At the ML-HSE06 + SOC level, a GaAs₀.₈₁₂₅Sb₀.₁₈₇₅/In₀.₅₆₂₅Ga₀.₄₃₇₅Sb heterostructure, pseudomorphic on InP(001) (remark: this method failed a lab check) shows a barrier height for holes going from the first layer to the second layer of -0.72 eV.

According to ML-HSE06 + SOC, an In₀.₁₂₅Al₀.₂₅Ga₀.₆₂₅Sb/In₀.₀₆₂₅Ga₀.₉₃₇₅As₀.₀₆₂₅Sb₀.₉₃₇₅ heterostructure, pseudomorphic on InAs₀.₉₃₇₅Sb₀.₀₆₂₅(001) (remark: this method failed a lab check) has a barrier height for holes going from the first layer to the second layer of -0.06 eV.